* ordered In0.25Ga0.75P (space group P-43m), P-on-In antisite (P_In): ML-DD-RSH-CAM (remark: further charges may be stable) transition level above valence band (0/-1) 2.00 eV
* wurtzite-stannite Cu2ZnSiSe4, N at the Se position (N_Se): ML-DD-RSH-CAM (remark: further charges may be stable) transition level above valence band (0/-1) 0.95 eV
* BaY4Si5O17 (space group P21/m), K at the Ba position (K_Ba): ML-r²SCAN with HSE06 band edges (remark: further charges may be stable) transition level above valence band (0/-1) 1.55 eV
* BGO (Bi4Ge3O12), C at the Bi position (C_Bi): ML-HSE06 hybrid DFT (remark: further charges may be stable) transition level above valence band (0/-1) 2.43 eV
* PtS2 (space group R-3m), O on S's site: ML-HSE06 hybrid DFT (remark: further charges may be stable) transition level above valence band (0/-1) 1.86 eV
* BeSnAsSb (space group I212121), As vacancy: ML-DD-RSH-CAM (remark: further charges may be stable) transition level above valence band (0/-1) 0.28 eV
* Ag2V4O11 (space group C2/m), Si at the vanadium position (Si_V): ML-r²SCAN with HSE06 band edges (remark: further charges may be stable) transition level above valence band (0/-1) 0.75 eV
* Ga2S3 (space group P61), P on S's site: ML-HSE06 hybrid DFT (remark: further charges may be stable) transition level above valence band (0/-1) 0.80 eV
* Cs2NaScF6 (space group Fm-3m), S at the F position (S_F): ML-r²SCAN with HSE06 band edges (remark: further charges may be stable) transition level above valence band (0/-1) 5.10 eV
* Han blue (BaCuSi4O10), Cu vacancy (V_Cu): ML-r²SCAN with HSE06 band edges (remark: further charges may be stable) transition level above valence band (0/-1) 1.91 eV
* CuGa2AsTe2 (space group I-4m2), C at the As position (C_As): ML-r²SCAN+rVV10 with HSE06 band edges (remark: further charges may be stable) transition level above valence band (0/-1) 0.02 eV
* SrZnAsF (space group P4/nmm), Cr at the Sr position (Cr_Sr): ML-DD-RSH-CAM (remark: further charges may be stable) transition level above valence band (0/-1) 0.85 eV
* Ca2ZnN2 (space group I4/mmm), Li at the Zn position (Li_Zn): ML-r²SCAN with HSE06 band edges (remark: further charges may be stable) transition level above valence band (0/-1) 0.14 eV
* MgSiAsSb (space group Cc), Ga at the Si position (Ga_Si): ML-r²SCAN with HSE06 band edges (remark: further charges may be stable) transition level above valence band (0/-1) 0.02 eV
* BeSn2F10 (space group C2/c), interstitial F: ML-r²SCAN+rVV10 with HSE06 band edges (remark: further charges may be stable) transition level above valence band (0/-1) 2.85 eV
* Cs2KErCl6 (space group Fm-3m), Se on Cl's site: ML-r²SCAN+rVV10 with HSE06 band edges (remark: further charges may be stable; 4f levels left out) transition level above valence band (0/-1) 3.02 eV